# Output of a DFT surrogate for possibly hypothetical materials (not calculations)

Task: estimate the ML-r²SCAN+rVV10 result for two-layer B2S2O9 (remark: this method failed a lab check).
Answer: interfacial work of separation 0.239 J/m2

Task: estimate the ML-r²SCAN+rVV10 result for the (0 1 1) C8H7PmO9 surface (space group P-1).
Answer: specific surface energy 0.40 J/m2

Q: What does ML-DFT-r2SCAN give for the (1 1 0) Ca2B3Ir surface (space group Imm2)?
A: The work function Φ is 3.01 eV.

Q: What does ML-DFT-r2SCAN give for KGeH (space group P21/m)?
A: The G is 11.3 GPa.

Task: estimate the ML-r²SCAN+rVV10 with HSE06 band edges result for a Cr(110) coating on rock salt-type KCl(001).
Answer: φ_Bn 1.82 eV

Q: What does ML-DFT-r2SCAN give for the (1 0 0) Pd8In2Bi surface (space group C2/m)?
A: The specific surface energy is 1.19 J/m2.

Task: estimate the ML-r²SCAN+rVV10 result for a neutral lithium vacancy in LiYHfS4 (space group Imma) (under lithium-rich conditions).
Answer: defect formation enthalpy ΔH_f 3.84 eV

Q: What does ML-DFT-r2SCAN give for amorphous Si82La10Y8 oxide (remark: a learned potential made the glass)?
A: The form. energy is -3.06 eV per atom.

Task: estimate the ML-DFT-HSE06 result for CaLa16Mg3Hg4O32 (space group P1).
Answer: predicted E_g 3.47 eV

Q: What does ML-DFT-r2SCAN give for the (30-31) LaRh3Ge2 surface (space group P6/mmm)?
A: The work function Φ is 3.99 eV.

Q: What does ML-r²SCAN+rVV10 give for RbNa2Al4Hf6N13 (space group P3m1)?
A: The bulk modulus is 165 GPa.

Task: estimate the ML model of a dielectric-dependent hybrid + SOC result for the SrZrO3/KTaO3 heterojunction on a (001) NaTaO3 substrate (remark: this method failed a lab check).
Answer: conduction band lineup (second layer measured from the first layer) -1.95 eV

Q: What does ML-r²SCAN+rVV10 with HSE06 band edges give for Ga2O3(100) [C2/m] on an InSe(0001) [P63/mmc] substrate?
A: The valence band lineup (film measured from the substrate) is -2.28 eV.

Q: What does ML-DFT-r2SCAN give for La3Pt4P2 (space group C2/m)?
A: The unscreened plasma frequency is 2.87 eV.

Task: estimate the ML-r²SCAN and r²SCAN+rVV10 result for LiBa2CuAs2 (space group P-6m2).
Answer: electronic part of the relative permittivity (ε_el) 9.8

Q: What does ML-DFT-r2SCAN give for Mg/P site exchange in Na2MgZnP2 (space group P-6m2) (charge: 0)?
A: The formation energy of a close antisite pair is 3.81 eV.